Rough figures, taken from calculations and perturbed at random

compound, symmetry, system, theory, remark, result
2H-WS2, P63/mmc, nearest-neighbour pair of O occupying one S site and C at a site normally held by S, approximate HSE06, C_S–O_S(0) has its parts in two layers, binding energy with pair and constituents neutral 0.34 eV
4H-SiC, P63mc, Mg on Si's site next to N on C's site, approximate HSE06, -, binding energy for all-neutral constituents 4.15 eV
cubic InP, F-43m, carbon on the phosphorus site paired with a V_P vacancy, approximate HSE06, -, binding energy when E_F lies at the conduction band's bottom 0.2 eV
beta-Ga2O3, -, Mg occupying one Ga site in the first coordination shell of the C_O substitutional defect, approximate HSE06, -, binding energy (positive if they attract) (C_O(+1) + Mg_Ga(-1) → C_O–Mg_Ga(0)) 0.69 eV
cubic BN, -, carbon atom occupying a boron site paired with silicon at a boron site, approximate HSE06, -, binding energy (Fermi level at the conduction band's bottom) 1.93 eV
HfZrO4, Pc, "C replacing an O atom next to a H interstitial, an ordered alloy", approximate HSE06, -, defect-pair binding energy for C_O(-2) + H_i(+1) → C_O–H_i(-1) 1.79 eV
baddeleyite (ZrO2), -, nearest-neighbor pair of yttrium replacing a zirconium atom and calcium in place of one zirconium atom, approximate HSE06, -, binding energy when E_F lies at the conduction band's bottom -0.17 eV
"SiGe, ordered as zinc blende (the real alloy is random)", -, nearest-neighbor pair of Ga on the Si site and As on the Si site, approximate HSE06, As_Si–Ga_Si(0) can rearrange into a lower defect, binding energy with pair and constituents neutral 1.61 eV
bixbyite In2O3, Ia-3, C occupying one O site as a nearest neighbour of an interstitial F atom, approximate HSE06, C_O–F_i(+3) can rearrange into a lower defect; C_O–F_i(+3) may not be converged; the host may rearrange around C_O(+4); F_i can rearrange into a lower defect, "energy lowering upon pairing, C_O(+4) + F_i(-1) → C_O–F_i(+3) 1.49 eV"
alpha-quartz SiO2, P3221, As at a site normally held by Si and interstitial O on neighbouring sites, approximate HSE06, -, binding energy of the +1 complex 0 eV
ZB GaAs, -, Se-on-As substitution paired with C on the As sublattice at nearest-neighbour distance, approximate HSE06, -, binding energy (positive if they attract) (between neutral defects) 1.41 eV
orthorhombic Si2N2O, -, Al on Si's site next to a vacancy of O, approximate HSE06, -, E_B (neutral) 1.54 eV
α-Al2O3, -, complex of N at an O site and a H_i interstitial, approximate HSE06, N_O–H_i(+4) may not be converged; the host may rearrange around N_O–H_i(+4); N_O(+4) may not be converged, pair binding energy for a Fermi level at the valence band's top -1.29 eV
baddeleyite-type HfO2, -, complex of fluorine in place of one oxygen atom and sulfur on the oxygen site, approximate HSE06, a level of F_O–S_O may be missing, pair binding energy for a Fermi level at the conduction band's bottom 0.61 eV
wurtzite GaN, -, empty N lattice site directly beside a single B atom replacing Ga, approximate HSE06, -, "complex binding energy, B_Ga(0) + v_N(+1) → B_Ga–v_N(+1) 0.95 eV"
diamond cubic Si, -, one N atom in an interstitial position paired with substitutional Sn on the Si site at nearest-neighbour distance, approximate HSE06, -, binding energy (positive if they attract) (Sn_Si(0) + N_i(0) → Sn_Si–N_i(0)) 0.52 eV
wurtzite AlN, P63mc, Be_Al-Hf_Al complex, approximate HSE06, -, binding energy (positive if they attract) (Be_Al(-1) + Hf_Al(+1) → Be_Al–Hf_Al(0)) 0.34 eV
diamond (C), -, Be_C-V_C complex, approximate HSE06, Be_C–v_C(-3) may not be converged, defect-pair binding energy for Be_C(-2) + v_C(-1) → Be_C–v_C(-3) 0.75 eV
hexagonal La2O3, -, Ge on the La site next to the O vacancy, approximate HSE06, -, complex binding energy for total charge +1 1.81 eV
cubic Sc2O3, Ia-3, nitrogen atom occupying an oxygen site paired with silicon in place of one scandium atom, approximate HSE06, -, binding energy (positive if they attract) (between neutral defects) 3.52 eV
2H-MoS2, P63/mmc, C replacing a S atom paired with a Se atom occupying a S site, approximate HSE06, C_S–Se_S(-2) has its parts in two layers, "complex binding energy, C_S(-2) + Se_S(0) → C_S–Se_S(-2) 0.22 eV"
rock-salt MgO, -, F_O-F_O pair, approximate HSE06, -, Fermi-level-dependent binding energy at the conduction band's bottom 0.89 eV
tetragonal SrTiO3, -, complex of substitutional sodium on the strontium sublattice and scandium in place of one titanium atom, approximate HSE06, "sensitive to the host's soft mode; the perfect host can distort, which the reference lacks; the host may rearrange around Na_Sr–Sc_Ti(0)", binding energy (positive if they attract) (between neutral defects) 0.89 eV
rhombohedral LaAlO3, R-3c, Sr substituting for La paired with Sr replacing a La atom, approximate HSE06, -, binding energy (positive if they attract) (Sr_La(-1) + Sr_La(-1) → Sr_La–Sr_La(-2)) -0.29 eV